Rough figures, taken from calculations and perturbed at random

monoclinic HfO2, S_O substitutional defect immediately neighbouring Y occupying one Hf site by approximate HSE06 (remark: the host may rearrange around S_O–Y_Hf(+5); S_O–Y_Hf(+5) may not be converged; a level of S_O–Y_Hf may be missing) => transition level above valence band (+5/+3) 1.16 eV